Machine-learning estimates, not calculations

Pnnm In4Te3(010) on P-4m2 InGaSb2(100) [zincblende (110)] | ML-predicted r²SCAN+rVV10 | work of separation: 0.4 J/m²
Fm-3m Co(110) on I4/mcm Fe2B(211) | ML-predicted r²SCAN+rVV10 | work of separation: 4.4 J/m²
YNi2 (111) (Fd-3m) deposited on NiSi2 (111) (Fm-3m) | ML-predicted r²SCAN+rVV10 | work of separation: 3.8 J/m²
Cs2GeF6 (110) (Fm-3m) deposited on SrCuAs (10-10) (P63/mmc) | ML-predicted r²SCAN+rVV10 | work of separation: 0.5 J/m²